Values estimated by a neural network (not calculations)

a (0 1 0)-oriented Mg₁₅Hg₈Te₂₁S₂ surface [#2] was studied in ML-r2SCAN+D4, where its valence band maximum below the vacuum level equals 5.77 eV.
La₂ScZn [#44] was studied in ML-r2SCAN meta-GGA, where its rigidity modulus equals 22.7 GPa.
Within ML-r2SCAN meta-GGA, glassy 73In₂O₃–27La₂O₃ (mol%) (remark: a learned potential made the glass) is found to have a total dielectric constant (electronic + ionic) of 18.4.
Within ML-r2SCAN meta-GGA, amorphous SiO₂/HfO₂ with a mixed-oxide dipole layer (75% Be, 25% Li) (remark: a learned potential made the glass; this method failed a lab check; the HfO2 is largely crystalline) is found to have a Vth shift of -0.226 V.
Within ML-r2SCAN meta-GGA, a (1 0 0)-oriented MgAs₂ surface [#33] is found to have a valence band maximum below the vacuum level of 4.71 eV.
Within ML-HSE06 hybrid DFT, Sr7Hf3Zr3PtWO24 [C2/m] is found to have an estimated electronic band gap of 3.50 eV.
SeRh3P2 [P6/mmm] was studied in ML-r2SCAN meta-GGA, where its plasma frequency equals 4.83 eV.
Within ML-r2SCAN meta-GGA, Bi₄As₄O₁₁S [#2] (remark: without LO-TO splitting) is found to have a highest Γ-point phonon frequency of 738 cm⁻¹.
Within ML-r2SCAN meta-GGA, a neutral Te monovacancy (VTe) in ScTiTe₂ [#227] (under tellurium-rich conditions) is found to have a defect formation energy of 3.84 eV.
Rb6Mg2Ti2AlSCl19 [P-1] was studied in ML-r2SCAN meta-GGA (remark: without LO-TO splitting), where its highest Γ-point phonon frequency equals 452 cm⁻¹.
K2ScP2S7 [I-4] was studied in ML-r2SCAN+rVV10, where its electron effective mass m* equals 3.2 m_e.
Within ML-r2SCAN meta-GGA, SrLi3Cu4Si3 [P-6] is found to have a plasma frequency of 4.30 eV.
Within ML-r2SCAN+rVV10 with HSE06 band edges, P-3m1 Ge2Sb2Te5(0001) on P21/m Zn3Mo2O9(001) is found to have a valence-band edge of Ge₂Sb₂Te₅ above that of Zn₃Mo₂O₉ of 2.37 eV.
Within ML-r2SCAN meta-GGA, BaLaGaO₄ [#40] is found to have a hole effective mass mh* of 3.4 m_e.
Within ML-HSE06+SOC, the junction between ZnSe and AlSb grown on InP(001) (remark: this method failed a lab check) is found to have a conduction-band edge of AlSb above that of ZnSe of 0.45 eV.
Within ML-r2SCAN meta-GGA, In₃Mo₁₅Se₁₉ [#11] is found to have a rigidity modulus of 17.9 GPa.
Within ML-r2SCAN+U and HSE06, KSr2La4AgO12 [P-1] is found to have a low-frequency dielectric constant of 15.9.
Sb(0001) on LaAlO3(10−10) (rhombohedral perovskite structure) was studied in ML-r2SCAN+rVV10 with HSE06 band edges, where its n-type Schottky barrier height equals 2.23 eV.
glassy GeO₀.₅₉₈N₀.₉₃₅ was studied in ML-r2SCAN+rVV10 (remark: a learned potential made the glass), where its per-atom formation energy equals -0.77 eV per atom.
P21 Te2O5(001) on I4/mmm CaO2(001) was studied in ML-r2SCAN+rVV10 with HSE06 band edges, where its valence-band edge of Te₂O₅ above that of CaO₂ equals -1.54 eV.
Within ML-r2SCAN+rVV10, LaInSe₂ [#227] (absolute temperature 300 K) is found to have a lattice thermal conductivity without isotope scattering of 0.99 W/m·K.
LaSc2ZnPd4Pt2 [Pnma] was studied in ML-r2SCAN meta-GGA, where its heat of formation equals -0.96 eV per atom.
The (2 1 0) facet of RuB₂ (ruthenium diboride) [#225] was studied in ML-r2SCAN meta-GGA, where its work function Φ equals 4.92 eV.
A neutral Ta monovacancy (VTa) in Hf₅Ta₂N₁₀ [#12] (under tantalum-rich conditions) was studied in ML-r2SCAN meta-GGA, where its defect formation energy equals 9.43 eV.